Machine-learning estimates, not calculations

With estimated HSE06, we obtain for Scᵢ migration in AlLaO₃ (space group R3̄c) (rhombohedral, charge state +3) a migration barrier of 1.87 eV.

With ML-predicted HSE06, we obtain for the complex formed by a P-for-Ga substitution and a Zn-for-Ga substitution in monoclinic Ga₂O₃ a binding energy of the complex (positive = bound) for P_Ga²⁺ + Zn_Ga⁰ -> (P_Ga-Zn_Ga)²⁺ of 0.44 eV.